Estimated by a model fitted to DFT

Calculations on a potassium–nitrogen defect pair (K_{i}–N_{i}) in monoclinic hafnium oxide in P21/c with estimated HSE06 hybrid DFT (remark: shallow levels aren't counted) yield a (4+/3+) defect level below the bottom of the conduction band of 4.83 eV.